Surrogate-model predictions

zircon, ZrSiO4, Ni_i defect immediately neighbouring one Mn atom in place of a host Si atom
functional: ML-estimated HSE06
remark: shallow levels aren't counted
energy of the +2/+1 transition below the conduction band bottom: 4.61 eV

InGaZnO4 (P2/m), complex of a missing indium atom and the indium vacancy, an ordered alloy
functional: ML-HSE06
pair binding energy (v_In(0) + v_In(0) → v_In–v_In(0)): 1.3 eV

β-Ga2O3, Fe at a site normally held by Ga paired with the As-on-O substitution at nearest-neighbour distance
functional: ML-predicted HSE06
remark: shallow levels aren't counted
transition level above valence band (+4/+3): 1.17 eV

rutile TiO2 (P42/mnm), S in place of one O atom beside substitutional P on the Ti sublattice
functional: estimated HSE06
remark: shallow levels aren't counted
E(+8/+7) − E_VBM: 0.13 eV

ZnTe (F-43m), Mo migration by the vacancy mechanism, zinc-blende, on Zn's site, paired with a vacancy of Zn, charge 0
functional: estimated r2SCAN
hopping barrier for long-range diffusion: 1.59 eV

diamond, 0 state of the As interstitial
functional: ML-r2SCAN
migration barrier: 4.35 eV

alpha-quartz SiO2, C interstitial beside Lu at a Si site
functional: surrogate HSE06
remark: shallow levels aren't counted
E(0/-1) − E_VBM: 4.56 eV

hafnon (HfSiO4), chlorine at an oxygen site next to a missing silicon atom
functional: estimated HSE06
remark: shallow levels aren't counted
distance of the +1/0 level below the conduction band: 5.22 eV

HfZrO4 (Pc), As on Hf's site next to F on O's site, an ordered alloy
functional: surrogate HSE06
remark: shallow levels aren't counted
transition level below conduction band (0/-2): 0.98 eV

diamond-cubic Ge (Fd-3m), nearest-neighbor pair of a Sb atom occupying a Ge site and Re at a Ge site
functional: ML-estimated HSE06
remark: shallow levels aren't counted
transition level above valence band (+2/+1): 0.43 eV

α-Al2O3 (R-3c), first-neighbour pair formed by a single Se atom replacing O and the Ag_Al substitutional defect
functional: ML-estimated HSE06
energy released by the reaction Ag_Al(-2) + Se_O(0) → Ag_Al–Se_O(-2): 0.54 eV

c-Si, nearest-neighbor pair of substitutional tellurium on the silicon sublattice and silver substituting for silicon
functional: ML-estimated HSE06
remark: shallow levels aren't counted
thermodynamic +1/0 level above the valence band: 0.41 eV

cubic BN, C replacing a N atom next to Y on the B site
functional: ML-HSE06
binding energy (positive if they attract) (C_N(0) + Y_B(+1) → C_N–Y_B(+1)): 1.64 eV

cubic BAs (F-43m), Li atom occupying a B site next to a vacancy on the B site
functional: estimated HSE06
binding energy of the complex formed via Li_B(-2) + v_B(-1) → Li_B–v_B(-3): 0 eV

bixbyite In2O3 (Ia-3), Lu replacing an In atom next to a vacancy on the In site
functional: surrogate HSE06
remark: shallow levels aren't counted
E(+2/+1) − E_VBM: 0.55 eV

GaSb (F-43m), Ta migration by the interstitial mechanism, zinc-blende, charge 0
functional: ML-predicted HSE06
kinetic barrier to long-range diffusion: 1.42 eV

cuprite Cu2O, nearest-neighbor pair of interstitial C and As on the O site
functional: ML-estimated HSE06
pair binding energy (As_O(0) + C_i(+1) → As_O–C_i(+1)): 1.98 eV

HfO2 (Pca21), migration of interstitial Se, polar orthorhombic, charge +4
functional: ML-predicted HSE06
activation energy for migration: 2.15 eV

ZnSe, Ti interstitial [+1], zinc-blende
functional: surrogate r2SCAN
migration energy: 1.34 eV

4H-SiC, In in place of one C atom next to P on the C site
functional: ML-estimated HSE06
binding energy evaluated at the valence band's top: -0.62 eV

antiferrodistortive SrTiO3, N on O's site next to a vacancy of O
functional: ML-HSE06
remark: shallow levels aren't counted
energy of the +6/+4 transition below the conduction band bottom: 1.97 eV

rhombohedral LaAlO3, Ca_La-N_O complex
functional: ML-estimated HSE06
binding energy (positive if they attract) (Ca_La(-1) + N_O(0) → Ca_La–N_O(-1)): 0.06 eV

monoclinic ZrO2, 1NN complex of an extra Zr atom between lattice sites with Ga on the Zr sublattice
functional: estimated HSE06
remark: shallow levels aren't counted
E_C − ε(-1/-2): 0.21 eV

bixbyite Y2O3, Ga_O-V_O complex
functional: estimated HSE06
remark: shallow levels aren't counted
-1/-2 charge-state transition energy above the VBM: 5.49 eV

B1 MgO, nearest-neighbour configuration of one Re atom in place of a host Mg atom and a single Ga atom replacing Mg
functional: ML-predicted HSE06
binding energy (positive if they attract) (Ga_Mg(0) + Re_Mg(0) → Ga_Mg–Re_Mg(0)): 0.85 eV

rutile GeO2, Ga on Ge's site next to Sn on Ge's site
functional: ML-HSE06
remark: shallow levels aren't counted
transition level above valence band (0/-1): 0.28 eV

bulk 2H-MoS2, Li on Mo's site next to S on Mo's site
functional: surrogate HSE06
binding energy (positive if they attract) (Li_Mo(-2) + S_Mo(0) → Li_Mo–S_Mo(-2)): 0.96 eV

wurtzite BeO (P63mc), Ba_Be-Ti_Be complex
functional: surrogate HSE06
remark: shallow levels aren't counted
energy of the +2/+1 transition above the valence band top: 4.11 eV

WS2, 0 state of Cr atom at an interstitial site, bulk 2H
functional: ML-r2SCAN
hopping barrier for long-range diffusion: 1.12 eV

fluorite CaF2, interstitial N adjacent to Sr on the Ca sublattice
functional: estimated HSE06
remark: shallow levels aren't counted
location of ε(+3/+2) above the valence band edge: 0.86 eV

wurtzite GaN (P63mc), complex of an extra Cu atom between lattice sites and substitutional Ta on the Ga site at nearest-neighbour separation
functional: ML-estimated HSE06
remark: shallow levels aren't counted
transition level below conduction band (+1/0): 0.19 eV

ZnS, interstitial Ta in charge state +5, zinc-blende
functional: estimated r2SCAN
hopping barrier for long-range diffusion: 1.82 eV